Estimated by a model fitted to DFT

alpha-Al2O3, Si on Al's site next to interstitial C by estimated HSE06 => neutral-state association energy 3.59 eV
InGaZnO4 in P2/m, iron in place of one zinc atom beside fluorine in place of one oxygen atom, an ordered alloy by estimated HSE06 => binding energy (positive if they attract) (Fermi level at mid-gap) -0.49 eV